Y0.8F0.2B5.9 possesses an ML-estimated elastic stiffness constant C44 of 51 GPa.